Estimated by a model fitted to DFT

According to surrogate hybrid DFT (HSE06), a Ga atom occupying a S lattice site paired with vanadium in an interstitial position in zinc-blende ZnS (F-43m, #216) (remark: shallow levels aren't counted) has a (+/2+) CTL above the VBM of 0.89 eV. According to ML-hybrid DFT (HSE06), As_O–Ge_Ga in β-gallia has an E_bind for (As_O-Ge_Ga)^• from As_O^× + Ge_Ga^• (positive if bound) of 0.18 eV. According to surrogate hybrid DFT (HSE06), Se migration by the vacancy mechanism in CdTe (F-43m) (zinc-blende, on Te's site, paired with a vacancy of Te, charge 0) has a migration barrier of 1.69 eV. According to ML-predicted hybrid DFT (HSE06), Y_Hf–V_Zr in ordered Hf0.5Zr0.5O2 (Pc, #7) (an ordered alloy) (remark: shallow levels aren't counted) has a (-/0) CTL above the VBM of 1.04 eV. At the ML-estimated hybrid DFT (HSE06) level, Li_Ga–Sc_Ga in cubic gallium(III) arsenide shows an E_bind for Fermi level in the middle of the gap (positive if bound) of 0.01 eV. According to surrogate hybrid DFT (HSE06), N in an interstitial position paired with vanadium in an interstitial position in germanium-I (remark: shallow levels aren't counted) has a (0/+) CTL above the VBM of 0.36 eV. According to estimated hybrid DFT (HSE06), P_O–Zn_In in bixbyite indium sesquioxide (Ia-3, #206) has an E_bind for Fermi level in the middle of the gap (positive if bound) of 3.33 eV. At the ML-hybrid DFT (HSE06) level, Sc_i–Sc_i in cubic scandium(III) oxide (Ia-3, #206) shows an E_bind for neutral pair from neutral constituents (positive if bound) of 1.78 eV. According to ML-predicted DFT (r2SCAN), migration of the Zr interstitial in lanthanum(III) oxide (P-3m1, #164) (hexagonal, 4+ charge state) has a migration barrier of 1.93 eV. According to estimated hybrid DFT (HSE06), Cl on O's site next to interstitial Co in α-Al2O3 (R-3c) has an E_bind for neutral pair from neutral constituents (positive if bound) of 2.05 eV. According to ML-hybrid DFT (HSE06), N_S–Sn_W in 2H-tungsten disulphide (remark: shallow levels aren't counted) has a (3-/2-) CTL above the VBM of 1.25 eV. According to surrogate hybrid DFT (HSE06), Se_Sb–Li_i in cubic gallium(III) antimonide (remark: shallow levels aren't counted) has a (0/2+) CTL above the VBM of 0.55 eV. According to estimated DFT (r2SCAN), migration of the Mo interstitial in germanium oxide (P3_121, #152) (α-quartz, 1+ charge state) has a migration barrier of 0.77 eV. At the estimated hybrid DFT (HSE06) level, Sc on Al's site next to interstitial Li in wurtzite AlN (P63mc) shows an E_bind for neutral pair from neutral constituents (positive if bound) of 0.4 eV. According to ML-predicted hybrid DFT (HSE06), Ga_Si–N_i in hafnon (hafnium orthosilicate) has an E_bind for (Ga_Si-N_i)^• from Ga_Si′ + N_i^•• (positive if bound) of 1.45 eV. At the ML-estimated hybrid DFT (HSE06) level, Si_N–Y_Si in β-trisilicon tetranitride (P6_3/m, #176) shows an E_bind for (Si_N-Y_Si)^••• from Si_N^•• + Y_Si^• (positive if bound) of 4.66 eV.